## trigonal AgBiS2 (silver bismuth sulfide) (No. 152)
ML-DFT-r2SCAN results
hole effective mass: 1.0 m0

## triclinic C18H19NO2 (No. 2)
ML-DFT-r2SCAN results
hole effective mass: 11 m0